ML estimates for materials that may not exist:

With ML-r²SCAN+rVV10 with HSE06 band edges, we obtain for Ti(0001) on SrIn2P2(0001) (remark: this method failed a lab check) an n-type barrier height of 0.90 eV.
With ML-r²SCAN with HSE06 band edges, we obtain for a missing oxygen atom in monoclinic Ca2O6PtSn (P2_1/c, monoclinic) (remark: further charges may be stable) a (0/1−) charge transition level above the VBM of 2.47 eV.
Calculations on TiO2(100) (P4_2/mnm) covered by KAs(001) with ML-r²SCAN+rVV10 with HSE06 band edges yield a ΔEv (KAs relative to TiO2) of 2.91 eV.
Calculations on Ba2ZnMoO6 (Fm-3m) with ML-r²SCAN yield a r2SCAN high-frequency relative permittivity of 5.03.
Calculations on non-crystalline Nb19.9Y12.2O67.9 with ML-r²SCAN+rVV10 (remark: a learned potential made the glass) yield a formation energy of -3.25 eV/atom.
With ML-r²SCAN+rVV10, we obtain for P4/nmm SnO(001) on C2/c SrAl4O7(001) (remark: this method failed a lab check) an ideal work of separation of 0.57 J/m2.
With ML-r²SCAN+rVV10, we obtain for non-crystalline Al24.6La11.5Mg4.9O59 (remark: a learned potential made the glass) a material density of 4.24 g/cm3.
Calculations on orthorhombic In2IrSn (Cmcm, orthorhombic) with ML-r²SCAN yield an average linear thermal expansivity at room temperature of 13.4 10⁻⁶/K.
Calculations on amorphous P10Se66S24 with ML-r²SCAN+rVV10 (remark: a learned potential made the glass) yield a material density of 3.49 g/cm3.
With an ML model of the study of a defect (r²SCAN, against HSE06's band edges), we obtain for a hydrogen interstitial in tetragonal AgCuGeHgTe4 (I-4, tetragonal) (remark: further charges may be stable) a formation energy of the defect with the Fermi level at mid-gap, under growth conditions that favour it of 1.46 eV.
Calculations on rhombohedral AuN4Sr8 (R-3m, rhombohedral) with ML-r²SCAN+rVV10 yield a formation energy of -0.69 eV/atom.
Calculations on the (010) surface of CsRb2PtO4 (Immm) with ML-r²SCAN yield a VBM depth below vacuum of 3.13 eV.